Approximate values from a learned model for known or invented materials (not first-principles results).

Na5InTe3 (space group P21/c) / ML-r2SCAN+rVV10 and r2SCAN / position of the strongest infrared absorption band 137 cm^-1
Bi3Te2Se2 (space group R-3m, no. 166) / ML-r2SCAN+rVV10 / reflectance at a wavelength of 450 nm 64.4 %
Ca5CuBi3 (space group P63/mcm) / ML-r2SCAN+rVV10 / lattice vibrational free energy at 298 K -54 meV per atom
La8P (space group C2/c, no. 15) / ML-r2SCAN / abs. cross section per particle volume (small sphere in water, 400–700 nm) 16.7 μm²/μm³